Within ML-r2SCAN, Al16SiGe4Te8C3 (P-1, triclinic) is found to have an electronic permittivity by r2SCAN of 10.0.
A neutral sulfur-site vacancy (V_S) in Ca4As2S (Cmc21, orthorhombic) (μ_S at the S-rich limit) was studied in ML-r2SCAN+rVV10, where its formation energy equals 5.25 eV.
The (001) surface of ThRu2Al10 (Cmcm) was studied in ML-r2SCAN, where its surface energy equals 1.49 J/m².
Bi4AlSr4 (Cmmm, orthorhombic) was studied in ML-r2SCAN+rVV10, where its plasma frequency equals 2.01 eV.
Within ML-r2SCAN, RhPrCa2 (Pnma, orthorhombic) (remark: 4f levels left out) is found to have an estimated band gap of 0.00 eV.
Within ML-PBEsol, Ba2Ge (P63/mmc) is found to have a shear modulus of 13.3 GPa.
Within ML-HSE06 on a learned potential's paths, Pb_i migration in Ga3Pb3Si2SbO14 (P321, trigonal) (ion charge: 2, path: the easiest) is found to have a migration barrier of 0.30 eV.
a Rh(111) contact to 1L-BiOBr was studied in ML-r2SCAN+rVV10 with HSE06 band edges (remark: this method failed a lab check), where its electron barrier equals -0.33 eV.
Within ML-r2SCAN, Mn2Ni2Ge2As3Ru9 (P63/mmc, hexagonal) is found to have a shear modulus of 83 GPa.
Within ML-r2SCAN+D3, a-Ga4Si20Se46S30 (remark: a learned potential made the glass) is found to have a formation energy of -0.33 eV/atom.
Cd2CoSbO6 (R3, rhombohedral) was studied in ML-HSE06, where its estimated band gap equals 3.08 eV.
the β-AlGaO3–β-(AlxGa1−x)2O3 (x = 0.75) heterointerface, strained to β-Al0.75Ga1.25O3 (010) was studied in an ML model of a dielectric-dependent hybrid with spin–orbit coupling (remark: this method failed a lab check), where its electron barrier from the first layer into the second equals 0.40 eV.
amorphous 68.7HfO2·21.5SiO2·7.2ZrO2·2.6Al2O3 was studied in ML-r2SCAN with HSE06's shift (remark: a learned potential made the glass; this method failed a lab check), where its estimated Tauc gap equals 5.60 eV.
Within ML-r2SCAN, the (010) surface of Rb3AsS4 (Pnma, orthorhombic) is found to have an ionization potential of 4.20 eV.
Within ML-HSE06, BaSn(AsO4)2 (C2/m) is found to have an electronic permittivity of 2.92.
Within ML-r2SCAN+U, NbFeMg30O32 (P4/mmm, tetragonal) is found to have a hole mass of 32.0 m_e.